Surrogate-model predictions for materials that may not exist (not first-principles results)

amorphous Ge$_{0.4}$Sb$_{0.3}$Se$_{0.3}$ was studied in ML-DFT-r2SCAN (remark: a learned potential made the glass), where its static dielectric constant equals 29.